cubic zirconium carbide (100)/scheelite-type CaZnF4(112) contact | ML-r2SCAN+rVV10 with HSE06 band edges (remark: this method failed a lab check) | electron Schottky barrier: 1.92 eV
amorphous P34Sn11Te33As22 | ML-r2SCAN+rVV10 (remark: a learned potential made the glass) | tensile modulus: 26.4 GPa
Er4Ge2Se3Te3Y4 (P4mm, tetragonal), V_{Y}^{0}, yttrium-rich environment | ML-r2SCAN+rVV10 | formation energy: 1.93 eV
Zr2Rh/diamond(111) Schottky contact | ML-r2SCAN | areal energy density of the interface: 2.43 J/m2
non-crystalline germanium oxynitride (N/(N+O) = 0.16) | ML-r2SCAN+rVV10 (remark: a learned potential made the glass) | mass per unit volume: 4.03 g/cm3
cubic hafnium nitride (100)/tetragonal ditantalum boride (101), fit 4 | ML-r2SCAN+rVV10 (remark: this method failed a lab check) | ideal work of separation (W_sep): 3.50 J/m2
ScAu/aluminum antimonide (110) Schottky contact | ML-r2SCAN | areal energy density of the interface: 0.28 J/m2
TiMg4Be3 intermetallic (P4/mmm, tetragonal), (001) facet | ML-r2SCAN | surface energy: 0.85 J/m2